# Output of a DFT surrogate for materials that may not exist

| crystal | space group | system | functional | remark | result |
|---|---|---|---|---|---|
| Pt2B | P4_2/mnm | neutral vacancy on the platinum sublattice, platinum chemical potential at its upper limit | ML-r2SCAN | - | energy of formation 1.3 eV |
| HfGe2 (010) [Cmcm]/Nb2Se9 (001) [P-1] interface | - | - | ML-r²SCAN+rVV10 | this method failed a lab check | W_sep 2.0 J/m^2 |
| Na4ScAl3O8 | P21 | neutral O vacancy, O-rich | ML-r2SCAN | - | energy of formation 6.5 eV |
| vanadium | Pm-3n | dilute La impurity | ML-r2SCAN | - | E_sol relative to the pure solute element 3.5 eV |
| NbCo4Zn | P4/nmm | - | ML-r2SCAN | - | bulk modulus 180 GPa |
| La3Y3Mn4Ga18 | Immm | - | ML-r2SCAN | - | shear modulus G 55 GPa |
| KAlTeSe | Fmmm | (012) surface | ML-r²SCAN+rVV10 | - | E_vac − E_VBM 5.1 eV |
| amorphous Al0.89La0.11O1.5 | - | - | ML-r²SCAN+rVV10 | a learned potential made the glass | Young's modulus 137 GPa |
| Mo (110) on a wurtzite-type GaN (10−10) substrate | - | - | ML-r²SCAN+rVV10 with HSE06 band edges | - | electron barrier height 1.1 eV |
| In0.375Ga0.625As/Zn0.625Cd0.375S0.375Se0.625 interface grown on GaAs(001) | - | - | ML-HSE06 + spin-orbit coupling | this method failed a lab check | VBM of In0.375Ga0.625As relative to Zn0.625Cd0.375S0.375Se0.625 1.1 eV |
| HfTiIr | I4_1md | - | ML-r²SCAN, quasi-harmonic to first order | - | r²SCAN orientation-averaged coefficient of linear thermal expansion at 300 K 6 10⁻⁶/K |
| amorphous ZrOxNy (N/(N+O) = 0.46) | - | - | ML-r²SCAN+rVV10 | a learned potential made the glass | density (d) 5.6 g/cm^3 |